Neural-network predictions:

Compound & Space group & System & Theory & Remark & Result \\
\hline
RbErHgTe3 & Cmcm & - & ML-r²SCAN+rVV10 & without LO-TO splitting & top zone-centre optical mode 154 1/cm \\
CrMnSi₄ & F222 & - & ML-DFT-r2SCAN & - & estimated Eg 0.00 eV \\
I in Ir at 450 K & - & - & ML-DFT-r2SCAN & - & GB segregation free energy -1.83 eV \\
Sr₂GaTaO₆ (strontium gallium tantalate) & P2₁/c & - & ML-DFT-r2SCAN & without LO-TO splitting & top zone-centre optical mode 852 1/cm \\
Cd₆Si₄Se₉S₅(120) slab & P2₁/c & - & ML-r²SCAN+rVV10 & - & surface energy γ 0.42 J/m2 \\
BaNbO₃(110)/SiC(110) [F4̄3m] & - & - & ML-r²SCAN+rVV10 with HSE06 band edges & this method failed a lab check & electron barrier height 0.63 eV \\
Tb₂MgS₄ & Cmc2₁ & neutral sulfur vacancy (V_S), S-rich conditions & ML-DFT-r2SCAN & - & energy of formation 4.05 eV \\
NbZr/amorphous HfSiO₄ gate stack & - & - & ML-DFT-r2SCAN & a learned potential made the glass; this method failed a lab check & WF_eff 3.97 eV \\
Ba₄B₈TeO₁₉ & Cc & - & ML-r²SCAN, quasi-harmonic to first order & - & mean linear thermal expansion coefficient at room temperature from r2SCAN 7.0 ppm/°C \\
Mg₂AlRh₃ & P4/mmm & - & ML-DFT-r2SCAN & - & compression modulus 151 GPa \\
BSe₃ & P4̄2₁m & substitutional fluorine impurity at the selenium site (F_Se), at the allowed chemical potentials that minimize its formation energy & ML-r²SCAN+rVV10 with HSE06 band edges & further charges may be stable & formation energy for EF in the middle of the band gap 1.35 eV \\
Ba₄Ga₂MnTeO₁₂ & R3̄m & - & ML-HSEsol & - & estimated Eg 2.76 eV \\
BaAs2S6 & P-31m & - & ML-DFT-r2SCAN & - & valence-band hole effective mass 1.40 m_0 \\
Mg4Al9Ga3Ni8 & P-31m & - & ML-DFT-r2SCAN & - & estimated Eg 0.00 eV \\
Mg₄OSe₂S(114) slab & P4̄m2 & - & ML-r²SCAN+rVV10 & - & surface energy γ 0.81 J/m2 \\
PbZr₀.₂₅Ge₀.₇₅O₃/SrHfO₃ heterojunction, pseudomorphic on Ba₀.₅Pb₀.₅TiO₃(001) & - & - & an ML model of a dielectric-dependent hybrid + SOC & this method failed a lab check & conduction band offset ΔEc (positive if lower in PbZr₀.₂₅Ge₀.₇₅O₃) 2.16 eV \\